Estimates, from a fitted model

Columns: ML-estimated static dielectric constant; ML-estimated bandgap [eV]
Ta$_2$CuZn$_3$O$_9$, 17 2.8
B$_3$PO$_6$, 4.9 6.9
AgBiMoSeO8, 20 2.8
AgSn$_2$As$_3$O$_{12}$, 9 3.3
LiFeSi$_2$O$_6$·H$_2$O, 7.8 3.1
BaMgSeO (P63mc), 11 3.6
AlTmTe$_3$ (R$\bar{3}$), 13 1.3
As$_4$N$_6$O, 9 3.0
NiBa$_2$Ge$_2$O$_7$, 9 4.1
Cs3.9Rb0.1ZrO4 (P21/c), 10 3.8
Nb$_2$RuCdO$_8$, 28 1.5
Tb$_2$GeAl$_2$S$_8$, 12 2.9
CuBa$_2$O$_3$, 16 1.3
DySr$_4$B$_3$O$_{10}$, 11 5.9
Rb$_4$Br$_3$Cl, 4.8 7.1
Cd0.95Zn0.05As2 (I4122), 17 1.0
SrFe$_{0.7}$Y$_{0.3}$O$_3$, 23 0.8
AuMnErO$_4$, 14 1.3
cuprous fluoride, 7.8 2.6
NaSr2Hf4BiO12, 45 4.0
CuAl2Se4 (I-42d), 9 2.1
SnHgI6, 11 1.7
Sr4SbAsO, 23 1.4
AgTa0.66Nb0.34O3, 380 2.9